Rough figures, taken from calculations and perturbed at random.

With the approximate HSE06 hybrid DFT functional, the binding energy (positive if they attract) (between neutral defects) for Si on the Ga site neighboring Si on the Ga site in CuAu-I ordered In0.5Ga0.5As (ordered alloy) (remark: Si_Ga–Si_Ga(+2) can rearrange into a lower defect) works out to about -0.16 eV.
For an In0.3125Al0.3125Ga0.375Sb/InAs0.1875Sb0.8125 heterostructure, (001) orientation, at the in-plane lattice constant of In0.3125Ga0.6875Sb (remark: a layer has next to no gap), the electron barrier from the first layer into the second expected from approximate HSE06 with spin–orbit coupling is -0.6 eV.
If you need the binding energy (positive if they attract) (Si_Zr(0) + Ti_Zr(-1) → Si_Zr–Ti_Zr(-1)) for Ti on the Zr site neighboring Si on the Zr site in m-ZrO2, approximate r2SCAN meta-GGA gives 0.23 eV.
The approximate r²SCAN+rVV10 with HSE06 band edges electron barrier from the lower sheet into the upper for a vertical WTe2/WTeS heterostructure of monolayers is about 0.99 eV.
The entry for the iridium Σ5(210) boundary with an interstitial silicon impurity at site #1 records the approximate LDA (VASP, on a learned potential's structure, mesh ang: 32) segregation energy per defect as about -1.34 eV.
The approximate r²SCAN (VASP, unrelaxed, k points: 2) result for the segregation energy from the bulk of substitutional In on Si site 1 (3 Ti, 2 Ge and 1 Si neighbors) in plane 1 of the amorphous Ti0.62(Si,Ge)0.38/Si0.5Ge0.5 interface (sample 3) is -0.89 eV.
What does approximate r2SCAN meta-GGA give for the binding energy (positive if they attract) (B_Ga(0) + v_As(+1) → B_Ga–v_As(+1)) of the As vacancy neighboring B on the Ga site in gallium arsenide GaAs (remark: B_Ga–v_As can rearrange into a lower defect; v_As can rearrange into a lower defect)? about -0.04 eV.
Based on approximate r2SCAN meta-GGA, the transition level above valence band (-2/-3) for the O vacancy neighboring Hf on the Y site in bixbyite Y2O3 (remark: at or just beyond a band edge in HSE06) is estimated at about 5.32 eV.
In this work, the unrelaxed work of separation for largely disordered Hf3Pt on amorphous ZrO2 (remark: a learned potential made the glass) at the approximate r2SCAN meta-GGA level is about 4.5 J/m².
Note on the In0.25Ga0.75N/GaN(0001) heterostructure with an interfacial N atom replaced by P (2.85×10¹⁴ atoms/cm²): segregation energy (from the interior of GaN) with approximate HSE06 hybrid DFT is about -0.4 eV.
If you need the segregation energy (from the interior of GaAs) for tellurium substituted for arsenic or phosphorus at the interface between In0.5Ga0.5P and the GaAs(001) substrate (1.56×10¹⁴ atoms/cm²), approximate HSE06 hybrid DFT gives -0.08 eV.
The approximate HSE06 hybrid DFT data give the migration barrier (in all three dimensions) for diffusion of interstitial La in gallium antimonide GaSb (3+ charge state) as 2.09 eV.
The entry for a LaSc0.25In0.75O3/KNbO3 heterostructure, (001) orientation, at the in-plane lattice constant of KNbO3 (remark: this method failed a lab check: barrier for electrons) records the approximate dielectric-dependent hybrid with spin–orbit coupling electron barrier from the first layer into the second as about -2.48 eV.
Approximate r2SCAN meta-GGA puts the transition level above valence band (0/-2) for La on Hf's site next to Lu on Hf's site in monoclinic HfO2 (P21/c) (remark: the host may rearrange around La_Hf–Lu_Hf(0)) at 0.5 eV.
